Estimates, from a fitted model

# ML-estimated band gap [eV]; ML-estimated highest phonon frequency [cm⁻¹]
K2NaTmI6 | 3.8 175
RbAuI$_{3.76}$Cl$_{0.24}$O$_{12}$ (P$\bar{1}$) | 2.6 876
Er$_2$Ti$_4$O$_{11}$ | 3.3 844
ZnSiSb$_2$ | 1.2 354
Li$_2$Cd$_3$S$_4$ | 2.8 370
NaCoB2O5 | 2.5 1415
Ce(AlS$_2$)$_3$ | 2.4 497
praseodymium trihydride (PrH$_3$) | 2.2 1445
ferric molybdate (Fe$_2$Mo$_3$O$_{12}$) | 2.2 975
TiS$_{1.9}$Se$_{0.1}$ | 0.59 375
ZnSPt2O6 | 2.8 1119
RbVWO6 | 2.7 1076
Sr$_3$Bi$_{1.04}$Nd$_{0.02}$N$_{0.97}$O$_{0.05}$ | 0.9 279
KBr$_{0.1}$Cl$_{0.9}$ | 8.0 162
GdFe$_2$CoO$_6$ | 1.6 696
ErBiS$_2$O$_9$ | 4.2 1198